Task: estimate the ML-r2SCAN+U result for triclinic VZr15O32 (11-1) (P1).
Answer: ionisation energy 5.53 eV

Task: estimate the ML-r²SCAN result for cubic OsTcV2 (110) (Fm-3m).
Answer: surface energy γ 3.08 J/m²

Q: What does ML-r²SCAN give for crystalline V3NbC4/amorphous HfO2 (remark: a learned potential made the glass; this method failed a lab check)?
A: The effective work function is 4.36 eV.

Task: estimate the ML-r²SCAN result for cubic CdSe (Pm-3m).
Answer: enthalpy of formation -0.48 eV/atom